These calculated values have been blurred a little, so none is exact

At the approximate r2SCAN meta-GGA level, v<sub>N</sub>-mediated C<sub>N</sub> diffusion in orthorhombic disilicon dinitride oxide [Cmc2<sub>1</sub>] (q=0) shows a [0 0 1] migration barrier of 5.12 eV.
According to approximate r2SCAN meta-GGA, Cl migration by the interstitial mechanism in C [Fd-3m] (diamond-cubic, charge -1) (remark: The program warned of excitonic_instability at the lowest form or on the highest hop, so an electronic state may not be the lowest; At the highest saddle the closed shell isn't the lowest electronic state; If the spin changes on the way, to 2 unpaired electrons, the barrier in r2SCAN could be as low as 2.56 eV; If the spin changes on the way, to 2 unpaired electrons, the barrier in HSE06 could be as low as 2.89 eV) has an E<sub>mig</sub> for 3D diffusion of 2.99 eV.
According to approximate r2SCAN meta-GGA, v<sub>C</sub>-mediated O<sub>C</sub> diffusion in 4H-silicon carbide [P6<sub>3</sub>mc] (q=+2) has a migration energy for two-dimensional diffusion in the (0 0 1) plane of 4.32 eV.
According to approximate r2SCAN meta-GGA, He migration by the interstitial mechanism in Si [Fd-3m] (diamond-cubic, charge 0) has an E<sub>mig</sub> for 3D diffusion of 0.66 eV.